Rough figures, taken from calculations and perturbed at random

| Compound | Case | Method | Result |
|---|---|---|---|
| monoclinic HfO2 | Ta on Hf's site next to interstitial H | approximate HSE06 | energy of the +2/0 transition above the valence band top 3.9 eV |
| 4H-SiC | Ti at a site normally held by Si directly beside P occupying one C site | approximate HSE06 | binding energy in the neutral charge state 1.46 eV |
| monoclinic ZrO2 | titanium replacing a zirconium atom beside scandium on the zirconium site | approximate HSE06 | binding energy (positive if they attract) (Sc_Zr(0) + Ti_Zr(0) → Sc_Zr–Ti_Zr(0)) 0.37 eV |